Surrogate-model predictions

Formula  Symmetry  Case  Theory  Result
α-quartz SiO2  -  Y_Si-V_Si pair  ML-HSE06  binding energy (positive if they attract) (between neutral defects) 3.55 eV
diamond cubic Si  -  Pd replacing a Si atom next to a C interstitial  ML-estimated HSE06  binding energy for E_F pinned at mid-gap 1.6 eV
θ-Al2O3  -  Mn_Al-Cl_i pair  surrogate HSE06  binding energy (positive if they attract) (Fermi level at the conduction band's bottom) 0.04 eV
InGaZnO4  P2/m  Ag_In-Hf_In complex, an ordered alloy  surrogate HSE06  defect-pair binding energy for Ag_In(+1) + Hf_In(+1) → Ag_In–Hf_In(+2) -0.13 eV
β-Ga2O3  C2/m  nearest-neighbor pair of antimony at a gallium site and aluminum in place of one gallium atom  estimated HSE06  binding energy of the complex formed via Al_Ga(0) + Sb_Ga(0) → Al_Ga–Sb_Ga(0) 0.04 eV
zircon (ZrSiO4)  -  Ta occupying one Zr site paired with Y occupying one Zr site at nearest-neighbour distance  surrogate HSE06  binding energy in the neutral charge state 5.16 eV
zinc-blende GaSb  -  Fe on Ga's site next to interstitial F  surrogate HSE06  defect-pair binding energy for Fe_Ga(-1) + F_i(-1) → Fe_Ga–F_i(-2) -0.17 eV
β-Si3N4  P63/m  C occupying one N site in the first coordination shell of the Mg_Si substitutional defect  ML-HSE06  binding energy (positive if they attract) (Fermi level at the conduction band's bottom) -2.08 eV
monoclinic HfO2  -  one Nb atom in place of a host Hf atom directly beside a single Ag atom replacing Hf  ML-predicted HSE06  association energy for Ag_Hf(-1) + Nb_Hf(+1) → Ag_Hf–Nb_Hf(0) 0.46 eV
wurtzite BeO  -  complex of substitutional Y on the Be sublattice and a vacant Be site  ML-estimated HSE06  complex binding energy with E_F at the conduction band's bottom 0.08 eV
zincite (ZnO)  -  In at a site normally held by Zn and a single La atom replacing Zn on neighbouring sites  estimated HSE06  binding energy associated with In_Zn(+1) + La_Zn(+1) → In_Zn–La_Zn(+2) -0.43 eV
w-AlN  -  Ag_Al-Ga_N complex  ML-estimated HSE06  binding energy of the +3 complex 4.4 eV